# Learned estimates of DFT results for materials that may not exist

ML-r²SCAN run on rhombohedral MgSb₂S₄ [R3̄m] finished: electronic permittivity = 10.1
ML-r²SCAN run on orthorhombic Ca₃Nd₃Al₄Bi₃O₁₈ [Imm2] finished: electronic permittivity = 4.71
ML-r2SCAN and HSE06 run on orthorhombic RbLiHfO₃ [Cmcm] finished: electronic permittivity = 3.15
ML-HSE06, on the structure from r2SCAN+rVV10 run on AuCrGeSe3 [Cmcm] finished: electronic permittivity in HSE06 = 15.2
ML-r²SCAN run on BiSrMgNbO6 [F-43m] finished: electronic permittivity by r2SCAN = 5.11
ML-r2SCAN+U and HSE06 run on K2Co(SO4)2 [P21/c] finished: electronic permittivity = 2.36
ML-r²SCAN run on monoclinic KLiO₂ [C2/c] finished: electronic permittivity by r2SCAN = 2.51
ML-r²SCAN run on KNaOsF6 [P312] finished: electronic permittivity by r2SCAN = 2.13
ML-HSE06 run on HfTaMoS6 [P-31c] finished: electronic permittivity = 11.0
ML-r2SCAN+U and HSE06 run on Rb2MnTeO6 [P2] finished: electronic permittivity = 3.41
ML-r²SCAN run on orthorhombic Cs₃SbO₄ [Pnma] finished: electronic permittivity by r2SCAN = 2.87
ML-HSE06 run on Sr3Ga2RhF15 [C2/c] finished: electronic permittivity = 2.22
ML-r²SCAN run on orthorhombic GeTe [Cmc2₁] finished: electronic permittivity by r2SCAN = 20.1
ML-HSE06 run on Cu3Zn(OH)6F2 [P-1] finished: electronic permittivity = 2.92
ML-r2SCAN and PBEsol+U run on trigonal Hf₃As₂Se₉ [P31m] finished: electronic permittivity = 12.9
ML-r²SCAN run on rhombohedral MgSiO₃ [R32] finished: electronic permittivity by r2SCAN = 3.11
ML-r²SCAN run on triclinic Sr₃P₄O₁₃ [P1̄] finished: electronic permittivity = 2.61
ML-HSE06 run on CaBi2O4 [P21] finished: electronic permittivity = 4.36
ML-r²SCAN run on tetragonal Ba₂SiO₄ [I4/mmm] finished: electronic permittivity by r2SCAN = 3.89
ML-PBEsol+U run on FrRbS [Pnma] finished: electronic permittivity = 4.02
ML-HSE06 run on monoclinic ZnFeF₅ [C2/c] finished: electronic permittivity = 2.39
ML-HSE06 run on orthorhombic SrAg₂HfSe₄ [I222] finished: electronic permittivity = 6.63
ML-HSE06 run on Mg2Fe4PdPtO12 [Fmmm] finished: electronic permittivity = 5.66
ML-HSE06 run on cubic CsLiCrO₄ [F4̄3m] finished: electronic permittivity = 2.62
ML-r²SCAN run on BaSr3F8 [Pm-3m] finished: electronic permittivity = 2.19
ML-r²SCAN run on orthorhombic Rb₂Tb₃Sc₃Ta₂N₁₀ [Pmc2₁] finished: electronic permittivity by r2SCAN = 6.71
ML-r²SCAN run on trigonal Na₂SrSiO₄ [P3₁21] finished: electronic permittivity = 2.64
ML-r²SCAN run on tetragonal Ca₂TiO₄ [I4/mmm] finished: electronic permittivity = 4.61
ML-r2SCAN+U and HSE06 run on Ac2NiCoO6 [R-3] finished: electronic permittivity = 7.83
ML-r²SCAN run on orthorhombic AgNiCoO₄ [Pbcm] finished: electronic permittivity = 11.3
ML-r²SCAN run on cubic AcPS₂O₆ [F4̄3m] finished: electronic permittivity = 2.62
ML-PBEsol+U run on Ni2MoO6 [P-1] finished: electronic permittivity = 7.39